Machine-learning estimates for possibly hypothetical materials:

1. As1 Co5 Mn1 [Pnna, orthorhombic]: ML-r2SCAN compression modulus 157 GPa
2. ordered LaIn0.5Sc1.5N3 [P-1, triclinic]: ML-r²SCAN+rVV10 compression modulus 158 GPa